Note: every value here is a machine-learned estimate of the named method's result; none was calculated or measured. Some random noise has been added.

For reference, the ML-estimated r²SCAN segregation energy (negative when the best interface site is more stable than a site inside the semiconductor) for interstitial Hf in the interfacial region of HfGe/Si (111) (remark: an idealized interface) is -2.72 eV.
ML-estimated HSE association energy for neutral pair from neutral constituents (positive if bound) for substitutional vanadium on the Cd site next to substitutional Zn on the Cd site in zincblende CdTe (#216): about 0.53 eV.
Going by ML-estimated r²SCAN, the interfacial work of separation for the NiAl (110)/Ni2B (112) junction incorporating C at a dose of 1.1e15 cm^-2 (remark: not checked against measurements) should be 1.8 J m⁻².
What does ML-estimated HSE give for the E<sub>bind</sub> for neutral defects (positive means attraction) of the H-O pair (H<sub>i</sub>–O<sub>i</sub>) in tetragonal stannous oxide? 1.1 eV.
What does ML-estimated HSE give for the pairing energy (energy cost of separating the pair) for neutral defects of interstitial Li next to interstitial Ni in ceria (CeO2) (Fm-3m)? 0.9 eV.
With the ML-estimated HSE functional, the binding energy for neutral defects (energy released on pairing) for the H_Si–Sb_Ge pair in zinc-blende Si₀.₅Ge₀.₅ (No. 216, an ordered alloy) works out to about 1.8 eV.
Method: ML-estimated r²SCAN; property: interfacial work of separation (both surfaces relaxed, impurity retained by the one that binds it more strongly); structure: the Mg (0001)-on-TiN (001) interface carrying 5.1 C atoms per square nanometre (remark: not checked against measurements); value: 1.0 J m⁻².
In ML-estimated r2SCAN+rVV10, the film-substrate work of separation (including relaxation, with the impurity remaining on the surface where it is more stable) associated with an interface holding an amount of Si equivalent to 1/2 ML between Ir (111) and Nb2O5 (110) (remark: this method failed a lab check: a work of adhesion's change between two substrates) is 1.9 J m⁻².
Evaluating the relaxed work of adhesion for Sn (100) on B-ended HfB2 (0001) with an amount of F equivalent to 1/3 ML trapped beneath the film (remark: this method has passed no lab check, and failed one on pairs that react) with ML-estimated r2SCAN+rVV10 gives 2.1 J m⁻².
For P on Ge's site next to interstitial Nb in diamond-cubic Ge (Fd-3m), the pairing energy for neutral defects (isolated defects minus complex) expected from ML-estimated HSE is 0.2 eV.
Question: For the Al_i–Se_O complex in fluorite CeO2, what is the binding energy for neutral defects (energy released on pairing) in ML-estimated HSE? Answer: -0.37 eV.
At the ML-estimated r2SCAN+rVV10 level, the relaxed film-substrate work of separation for Ag (111)/InTaO4 (010) with 4.7 atoms of O per square nanometre between film and substrate (remark: this method failed a lab check: a work of adhesion's change between two substrates) is 1.2 J m⁻².
Using ML-estimated r²SCAN, we find that the solute segregation energy (energy with the dopant at its preferred interface site less that with it in the semiconductor) for Bi at a site normally held by Si placed at the NbGe2 (CrSi2 type)-on-Si (111) interface (remark: an idealized interface) is -1.5 eV.
Density functional theory with ML-estimated r²SCAN puts the dopant segregation energy for the ErSi/Si (110) heterointerface hosting a substitutional As atom (remark: an idealized interface) at -0.8 eV.
Property: dopant segregation energy (positive if the dopant prefers the semiconductor interior to every interface site); system: a single S atom replacing Si at the PtGa2/Si (111) interface (remark: an idealized interface); ML-estimated r²SCAN value: -1.9 eV.
The value we adopt for the ML-estimated r²SCAN minimum segregation energy (interface minus semiconductor interior, at the most favourable site) of interstitial Zr at the plane of contact between NbGe2 (CrSi2 type) and Si (100) (remark: an idealized interface) is about -2.2 eV.
Entry for the cobalt-carbon pair (Co_i–C_Ge) in zinc blende Si0.5Ge0.5 (#216, alloy with ordered site occupancy): ML-estimated HSE association energy (neutral pair from neutral constituents, isolated defects minus complex) = 0.54 eV.
The work of separation after relaxation that ML-estimated r²SCAN assigns to the TiAl (101)/baddeleyite-type HfO2 (-111) boundary decorated with S at an areal density of 6.1 nm^-2 (remark: not checked against measurements) is 0.5 J m⁻².
